A fitted model's guesses for real and hypothetical materials (not first-principles results)

[ML-r2SCAN] RbNdP4O12 in C2/c: hole mass = 16 m_e